Task: estimate the ML-r²SCAN+rVV10 and r²SCAN result for Zr2O3S3 in Pm.
Answer: largest piezoelectric energy harvesting (PEH) figure of merit 0.38 GPa

Task: estimate the ML-r²SCAN result for InNbBO3N in P3.
Answer: largest piezoelectric energy harvesting (PEH) figure of merit 0.87 GPa

Q: What does ML-r²SCAN give for Zn3HgTeS3 in Cc?
A: The largest piezoelectric energy harvesting (PEH) figure of merit is 0.59 GPa.

Q: What does ML-r²SCAN+U and HSE06 give for CuMgP2O7 in C2?
A: The largest piezoelectric energy harvesting (PEH) figure of merit is 11.57 GPa.

Task: estimate the ML-r²SCAN result for Cd2TeS in Cm.
Answer: largest piezoelectric energy harvesting (PEH) figure of merit 0.46 GPa

Q: What does ML-r²SCAN+rVV10 and r²SCAN give for Mg6BeZnO8 in P3?
A: The largest piezoelectric energy harvesting (PEH) figure of merit is 16.31 GPa.

Task: estimate the ML-r²SCAN and HSE06 result for ZnAl4P2Se4 in C222.
Answer: largest piezoelectric energy harvesting (PEH) figure of merit 0.09 GPa

Q: What does ML-r²SCAN give for Ba2SrAl3Mo3N9 in P21?
A: The largest piezoelectric energy harvesting (PEH) figure of merit is 2.10 GPa.